Estimated by a model fitted to DFT

Crystal  Method  Remark  Work of separation [J/m²]
I4/mmm Sr2TiO4(001) on R-3m KLaS2(10-14)  ML-predicted r²SCAN+rVV10  -  0.64
caesium chloride-type RuSi(110) with a Li(110) overlayer  ML-predicted r²SCAN+rVV10  this method has passed no lab check, and failed one on pairs that react  2.11
YF<sub>3</sub>(010) [Pnma]/ZnSe<sub>2</sub>(110) [Pa-3] stack  ML-predicted r²SCAN+rVV10  -  0.32
Im-3m Mo(100) on P6/mmm SrPd5(10-10)  ML-predicted r²SCAN+rVV10  -  4.53
Pd<sub>16</sub>S<sub>7</sub>(110) [I-43m]/Cr<sub>3</sub>Si(110) [Pm-3n] stack  ML-predicted r²SCAN+rVV10  -  4.55
Pd<sub>3</sub>Te<sub>2</sub>(021) [Cmcm]/Pd(111) [Fm-3m] stack  ML-predicted r²SCAN+rVV10  -  2.44
CoPt(100) [P4/mmm]/YCuS<sub>2</sub>(100) [Pnma] stack  ML-predicted r²SCAN+rVV10  this method failed a lab check: work of separation  1.53
Al(110) [Fm-3m]/La<sub>10</sub>Si<sub>8</sub>O<sub>3</sub>(10-10) [P6/mmm] stack  ML-predicted r²SCAN+rVV10  -  1.7
I4/mcm Ta2B(001) on P63/mmc PtSn(10-10)  ML-predicted r²SCAN+rVV10  -  3.09
P63/mcm Nb5N6(0001) on R-3c Ga2O3(0001)  ML-predicted r²SCAN+rVV10  this method failed a lab check: work of separation  3.95
Ta<sub>5</sub>N<sub>6</sub>(0001) [P6<sub>3</sub>/mcm]/ZnGeO<sub>3</sub>(0001) [R-3] stack  ML-predicted r²SCAN+rVV10  this method failed a lab check: work of separation  3.38
AlSb(110) [F-43m]/TiO<sub>2</sub>(110) [P4<sub>2</sub>/mnm] stack  ML-predicted r²SCAN+rVV10  -  0.57
NbB<sub>2</sub>(10-11) [P6/mmm]/Bi<sub>2</sub>Te<sub>3</sub>(0001) [R-3m] stack  ML-predicted r²SCAN+rVV10  this method failed a lab check: work of separation  0.72
LaFeO<sub>3</sub>(100) [Pnma]/NaMgF<sub>3</sub>(001) [Pnma] stack  ML-predicted r²SCAN+rVV10  -  1.94
CdTe(111)A [F-43m]/NiCl<sub>2</sub>(0001) [R-3m] stack  ML-predicted r²SCAN+rVV10  -  0.26
Cr<sub>3</sub>Si(110) [Pm-3n]/SnTe(110) [Fm-3m] stack  ML-predicted r²SCAN+rVV10  this method failed a lab check: work of separation  3.26
rutile-type RuO<sub>2</sub>(110) with a Bi(0001) overlayer  ML-predicted r²SCAN+rVV10  this method has passed no lab check, and failed one on pairs that react  0.91
Ti<sub>2</sub>C(100) [Fd-3m]/Pt(110) [Fm-3m] stack  ML-predicted r²SCAN+rVV10  -  4.69
LiTa<sub>3</sub>O<sub>8</sub>(110) [C2/c]/LiNbO<sub>2</sub>(0001) [P6<sub>3</sub>/mmc] stack  ML-predicted r²SCAN+rVV10  -  0.84
Nb<sub>3</sub>S<sub>4</sub>(10-10) [P6<sub>3</sub>/m]/Pt(100) [Fm-3m] stack  ML-predicted r²SCAN+rVV10  -  2.66
BaSe(100) [Fm-3m]/Ca<sub>2</sub>Si(100) [Pnma] stack  ML-predicted r²SCAN+rVV10  -  0.91
I4/mmm WSi2(110) on P4/mmm FePt(001)  ML-predicted r²SCAN+rVV10  -  4.64
tetragonal CuAl₂(110) deposited on tetragonal K₂PtCl₄(100)  ML-predicted r²SCAN+rVV10  this method failed a lab check: work of separation  0.43
Fm-3m Pt(110) on P-4m2 AlInP2(100) [zincblende (110)]  ML-predicted r²SCAN+rVV10  this method failed a lab check: work of separation  3.31
CuMnAs(001) [P4/nmm]/BaI<sub>2</sub>(001) [Pnma] stack  ML-predicted r²SCAN+rVV10  this method failed a lab check: work of separation  0.67
PdTe(10-11) [P6<sub>3</sub>/mmc]/Na<sub>2</sub>S(111) [Fm-3m] stack  ML-predicted r²SCAN+rVV10  this method failed a lab check: work of separation  0.54
CrB-type YSi(111) with a Be(0001) overlayer  ML-predicted r²SCAN+rVV10  this method has passed no lab check, and failed one on pairs that react  2.1
Immm Li2PdO2(001) on P21/m In6S7(001)  ML-predicted r²SCAN+rVV10  -  0.63
Mo<sub>5</sub>Si<sub>3</sub>(101) [I4/mcm]/La<sub>10</sub>Si<sub>8</sub>O<sub>3</sub>(10-10) [P6/mmm] stack  ML-predicted r²SCAN+rVV10  -  2.98
Ba<sub>2</sub>PbO<sub>4</sub>(112) [I4/mmm]/InSe(0001) [R3m] stack  ML-predicted r²SCAN+rVV10  -  0.28
I4/mmm Pt2Si(100) on Im-3m Ta(110)  ML-predicted r²SCAN+rVV10  -  4.47
Pmmn TaNi3(001) on I4/mcm CoSn2(101)  ML-predicted r²SCAN+rVV10  -  2.91